Surrogate-model predictions

When Zr_Pt + V_Pt complex in Pt (fcc) is calculated with ML-predicted r2SCAN, the migration barrier is 1.55 eV.

We ran surrogate HSE06 on the nearest-neighbour pair of one Ta atom in place of a host Al atom and Br on the O sublattice in θ-Al2O3 (C2/m) and found that its binding energy (positive if they attract) (between neutral defects) is 1.32 eV.

We ran ML-HSE06 on interstitial Ge [+2] in ZrO2 (monoclinic) and found that its kinetic barrier to long-range diffusion is 2.85 eV.

We ran ML-HSE06 on substitutional Si on the Ga sublattice beside substitutional Fe on the Ga sublattice in monoclinic Ga2O3 and found that its charge-neutral pair binding energy is 0.86 eV.